Within an ML model of the study of adsorption in HSE06 (starting from r2SCAN's structures), orthorhombic NbS5(010) surface [Cmcm] is found to have an adsorption energy E_ads of OH calculated with the HSE06 hybrid functional of 1.31 eV.